Estimates, from a fitted model

Likewise, InSb0.08As0.92 possesses an ML-estimated band gap E_g of 0.40 eV.
RbNa6EuC6S14 datasheet
ML-estimated highest phonon frequency (typ.): 1100 cm⁻¹